Estimates, from a fitted model

# ML-estimated band gap [eV]; ML-estimated characteristic Debye temperature [K]
PbS0.52Se0.48: 0.29, 172
SbSe0.85Te0.15Br: 1.76, 148
Mn2FeMo0.8Cr0.2O6: 1.51, 420
S0.3O0.7: 4.14, 201
HgLiBTe3: 1.25, 151
AuLaGeS4: 2.62, 218
Ti3Pt4Sb4: 0.99, 280
SiMn0.7Mg0.3N2: 3.72, 731
ScCr2S4: 1.02, 384
NaLiSe2Fe: 1.36, 228
Tl2Pb(AsS3)2: 1.73, 162
CsPt2Br3: 1.66, 106
LiAg3TiS4: 2.07, 212
Mg2CdTe2.3S0.7: 2.66, 194
Rb0.1Cs0.9PbI3: 1.85, 102
NbZn2BiO6 [Pnma, orthorhombic]: 2.80, 360
Nd0.1Ba2Sc0.9TaO6: 4.43, 478
Pb0.4Ca0.3Sr0.3W0.15Mo0.85O4: 3.50, 305
Sr3Se2O: 3.58, 263
Se0.98S0.02: 1.93, 149
PrSeO2: 3.08, 289
Cs2.5Rb0.5AsP3Se9: 1.97, 137
LiNb0.7Ta0.3O3: 3.91, 513
BaB2TeIrO9: 2.12, 336